A fitted model's guesses for materials that may not exist:

With ML-r2SCAN, we obtain for LiCu6Zn3 (P21/m) a plasma frequency ωp of 7.7 eV. With ML-r2SCAN, we obtain for Tm3Rh3Ge8 (Immm) a ħω_p (r²SCAN) of 2.7 eV. Calculations on ordered Al₀.₅In₁.₅Ga₅Sn₄ (Immm) with ML-r2SCAN yield a plasma frequency ωp of 6.3 eV. With ML-r2SCAN, we obtain for NiRh₂Ga₃ (P4/mmm) a plasma frequency ωp of 4.9 eV.